| compound | method | remark | Schottky barrier height for electrons [eV] |
|---|---|---|---|
| TaN(110)/antimonene monolayer | ML-r2SCAN+rVV10 with HSE06 band edges | this method failed a lab check | 0.89 |
| Al(110)/phosphorene monolayer | ML-r2SCAN+rVV10 with HSE06 band edges | this method failed a lab check | 0.38 |
| ZrSiSe/h-BN monolayer | ML-r2SCAN+rVV10 with HSE06 band edges | this method failed a lab check | 3.78 |
| monolayer Bi2Te3 on Ag(110) | ML-r2SCAN+rVV10 with HSE06 band edges | this method failed a lab check | -0.84 |
| monolayer SnSe2 on NiAl(110) | ML-r2SCAN+rVV10 with HSE06 band edges | this method failed a lab check | 0.36 |
| PdTe2/ZrS2 monolayer | ML-r2SCAN+rVV10 with HSE06 band edges | this method failed a lab check | 0.30 |
| Os(0001)/GeS monolayer | ML-r2SCAN+rVV10 with HSE06 band edges | this method failed a lab check | 0.92 |
| Ni(111)/WS2 monolayer | ML-r2SCAN+rVV10 with HSE06 band edges | this method failed a lab check | 0.82 |
| Sn(100)/MoTe2 monolayer | ML-r2SCAN+rVV10 with HSE06 band edges | this method failed a lab check | 0.56 |
| monolayer PtTe2 on ZrSiSe | ML-r2SCAN+rVV10 with HSE06 band edges | this method failed a lab check | 0.92 |
| monolayer h-BN on Ta2Se | ML-r2SCAN+rVV10 with HSE06 band edges | this method failed a lab check | 2.65 |
| Mo(100)/SnS monolayer | ML-r2SCAN+rVV10 with HSE06 band edges | this method failed a lab check | 0.81 |
| RhTe2/MoSSe monolayer (Se side down) | ML-r2SCAN+rVV10 with HSE06 band edges | this method failed a lab check | 1.19 |
| monolayer MoSSe (Se side down) on NbS2 | ML-r2SCAN+rVV10 with HSE06 band edges | this method failed a lab check | 1.84 |
| VSe2/MoS2 monolayer | ML-r2SCAN+rVV10 with HSE06 band edges | this method failed a lab check | 0.99 |
| 1T-TaSe2/SnS monolayer | ML-r2SCAN+rVV10 with HSE06 band edges | this method failed a lab check | 1.73 |
| HfN(100)/HfSe2 monolayer | ML-r2SCAN+rVV10 with HSE06 band edges | this method failed a lab check | 0.13 |
| Hf(10-10)/Sb2Te3 monolayer | ML-r2SCAN+rVV10 with HSE06 band edges | this method failed a lab check | -0.01 |
| Ga(010)/phosphorene monolayer | ML-r2SCAN+rVV10 with HSE06 band edges | this method failed a lab check | 0.56 |
| Au(110)/arsenene monolayer | ML-r2SCAN+rVV10 with HSE06 band edges | this method failed a lab check | 0.65 |
| monolayer InSe on As(0001) | ML-r2SCAN+rVV10 with HSE06 band edges | this method failed a lab check | 0.51 |
| Cd(10-10)/PtSe2 monolayer | ML-r2SCAN+rVV10 with HSE06 band edges | this method failed a lab check | 0.68 |
| Fe(110)/ZrSe3 monolayer | ML-r2SCAN+rVV10 with HSE06 band edges | this method failed a lab check | 0.15 |
| Cd(0001)/HfSe2 monolayer | ML-r2SCAN+rVV10 with HSE06 band edges | this method failed a lab check | 0.18 |
| Fe(110)/Bi2Se3 monolayer | ML-r2SCAN+rVV10 with HSE06 band edges | this method failed a lab check | -0.59 |
| Sc(10-10)/PdSe2 monolayer | ML-r2SCAN+rVV10 with HSE06 band edges | this method failed a lab check | 1.19 |
| Ru(10-11)/PtS2 monolayer | ML-r2SCAN+rVV10 with HSE06 band edges | this method failed a lab check | 1.42 |
| Ru(10-11)/WS2 monolayer | ML-r2SCAN+rVV10 with HSE06 band edges | this method failed a lab check | 0.87 |
| monolayer α-In2Se3 (tetrahedral In down) on Ti3C2Cl2 | ML-r2SCAN+rVV10 with HSE06 band edges | this method failed a lab check | 0.59 |
| ZrSiTe/WSSe monolayer (Se side down) | ML-r2SCAN+rVV10 with HSE06 band edges | this method failed a lab check | 1.62 |
| Ru(11-20)/BiOCl monolayer | ML-r2SCAN+rVV10 with HSE06 band edges | this method failed a lab check | -0.35 |
| monolayer PtTe2 on NbS2 | ML-r2SCAN+rVV10 with HSE06 band edges | this method failed a lab check | 1.03 |